Surrogate-model predictions

crystal; symmetry; case; method; remark; result
monoclinic ZrO2; #14; Al(Zr)-Fe(i); surrogate HSE06; shallow levels aren't counted; (2+/1+) level relative to the valence band maximum 1.99 eV
β-Si3N4; #176; Sn(Si)-Na(i); ML-predicted HSE06; -; pairing energy (isolated defects minus complex) for Sn(Si)^{2-} + Na(i)^{1+} → (Sn(Si)–Na(i))^{1-} 1.85 eV
diamond cubic Si; #227; Pd(Si)-N(i); ML-HSE06; -; pairing energy (isolated defects minus complex) for neutral pair from neutral constituents 1.4 eV
β-SiC; -; Be(Si)-Ga(Si); ML-predicted HSE06; -; pairing energy (isolated defects minus complex) for Be(Si)^{0} + Ga(Si)^{1-} → (Be(Si)–Ga(Si))^{1-} 0.12 eV
beta-Ga2O3; #12; H(i)-Mn(i); surrogate HSE06; -; pairing energy (isolated defects minus complex) for neutral pair from neutral constituents 0.23 eV
rutile GeO2; -; Na(Ge)-N(i); ML-HSE06; shallow levels aren't counted; (1−/2−) level's depth below the conduction band minimum 1.43 eV
BAs; F-43m; Mn migration by the interstitial mechanism, zinc-blende, charge +3; ML-estimated r2SCAN; -; migration barrier 2.14 eV
A-La2O3; -; H(i)-Mn(i); surrogate HSE06; shallow levels aren't counted; (6+/5+) level's depth below the conduction band minimum 4.63 eV